Formula; Space group; Case; Functional; Remark; Result
La8Hg24Ge5Bi4; P2/m; -; ML-r2SCAN+rVV10; -; heat of formation -0.44 eV atom⁻¹
amorphous Cu51Si31B18; -; -; ML-DFT-r2SCAN; a learned potential made the glass; volumetric mass density 5.95 g/cm³
chromium monosilicide/Ga₂AsP(110); -; -; ML-r2SCAN with HSE06 band edges; this method failed a lab check; barrier height Φ_Bn 0.99 eV
Ca2CuAu2; C2/m; -; ML-DFT-r2SCAN; -; plasma frequency 3.96 eV
monoclinic Ru₃Si₅; P2₁/c, #14; (021) surface plane; ML-DFT-r2SCAN; -; surface formation energy 1.85 J/m2
tetragonal Al₂PtW; P4/mmm, #123; (102) surface plane; ML-DFT-r2SCAN; -; DFT-r2SCAN adsorption energy of atomic hydrogen -0.88 eV
cubic NpRa₂NaO₆; Fm3̄m, #225; -; ML-DFT-r2SCAN; without LO-TO splitting; highest phonon wavenumber at q = 0 (without LO–TO splitting) 714 cm-1
V2Au2H3; Pbam; (110) surface; ML-DFT-r2SCAN; -; surface formation energy 1.13 J/m2
monoclinic BiRh₂Ca₂; C2/c, #15; -; ML-DFT-r2SCAN; -; plasma frequency 2.17 eV
BL PdI₂O₆; -; -; ML-r2SCAN+rVV10; this method failed a lab check; interlayer separation energy 0.803 J/m2
orthorhombic iron monosilicide; Cmcm, #63; (010) surface plane; ML-r2SCAN+rVV10; -; E_vac − E_F 4.74 eV
amorphous zirconia covered by Nb₃Co, with 7 O/nm² at the interface; -; -; ML-DFT-r2SCAN; a learned potential made the glass; unrelaxed work of separation 3.01 J/m2
trigonal stannic sulfide; P3̄m1, #164; (0001) surface plane; ML-r2SCAN+rVV10; -; ionization energy 7.03 eV
amorphous Nb43La42Ta15 oxide; -; -; ML-r2SCAN+rVV10; a learned potential made the glass; energy of formation from the elements -3.31 eV atom⁻¹
Ni2MnF6; P42/mnm; -; ML-r2SCAN+U; -; G 37.7 GPa
trigonal Fe₂O₂S; P3̄m1, #164; -; ML-DFT-r2SCAN; -; average electron effective mass 2.8 mₑ
rhombohedral GdInB₂O₆; R3̄, #148; -; ML-DFT-r2SCAN; without LO-TO splitting; highest phonon wavenumber at q = 0 (without LO–TO splitting) 1236 cm-1
SrZr2Ti10N15; R-3m; -; ML-DFT-r2SCAN; -; plasma frequency 2.77 eV
cubic antiperovskite Na₃OCl; -; -; ML-DFT-r2SCAN; -; G 27.7 GPa
AgTa₀.₂₅Nb₀.₇₅O₃/strontium zirconate, coherently strained to (001)-oriented SrZrO₃; -; -; an ML model of a dielectric-dependent hybrid + spin-orbit coupling; this method failed a lab check; barrier height for holes going from AgTa₀.₂₅Nb₀.₇₅O₃ to SrZrO₃ 1.18 eV
triclinic AlTi₈Eu₃; P1̄, #2; -; ML-DFT-r2SCAN; -; heat of formation 0.04 eV atom⁻¹
hexagonal elemental ruthenium; P6₃/mmc, #194; isolated Zr solute atom; ML-DFT-r2SCAN; -; ΔH_sol (elemental solute reference) -0.27 eV
glassy Zn₀.₇₂La₀.₂₈; -; -; ML-DFT-r2SCAN; a learned potential made the glass; static dielectric constant ε_0 18.9
amorphous Si50Al27Ge23 oxynitride with 39% N; -; -; ML-r2SCAN+rVV10; a learned potential made the glass; energy of formation from the elements -1.97 eV atom⁻¹
tetragonal Bi₅Sr₈Se; I4̄, #82; -; ML-r2SCAN+rVV10; -; heat of formation -1.27 eV atom⁻¹
Te3As6PPt4Au2; P-3m1; -; ML-DFT-r2SCAN; -; plasma frequency 3.33 eV
amorphous Be₀.₅Si₀.₅O₁.₂₉N₀.₁₄/4H-SiC insulator-semiconductor interface; -; -; ML-r2SCAN with hybrid band edges; "a learned potential made the glass; this method failed a lab check"; conduction band offset (Be₀.₅Si₀.₅O₁.₂₉N₀.₁₄ relative to 4H-SiC) 2.43 eV
tetragonal Mg₄Se₃S; I4̄2m, #121; (100) surface plane; ML-r2SCAN+rVV10; -; ionization energy 6.41 eV
orthorhombic U₄CaSr₃O₁₆; Imm2, #44; -; ML-DFT-HSE06; -; estimated bandgap energy 3.62 eV
potassium tantalate/AgTa₀.₅Nb₀.₅O₃, coherently strained to (001)-oriented PbTiO₃; -; -; an ML model of a dielectric-dependent hybrid + spin-orbit coupling; this method failed a lab check; barrier height for holes going from KTaO₃ to AgTa₀.₅Nb₀.₅O₃ -0.86 eV
P63/mmc Re(10-10) on P63/mmc FeAs(0001); -; -; ML-r2SCAN+rVV10 with HSE06 band edges; this method failed a lab check; barrier height Φ_Bn 0.75 eV
orthorhombic La₄Ag₄Bi₃; Immm, #71; -; ML-DFT-r2SCAN; -; plasma frequency 2.30 eV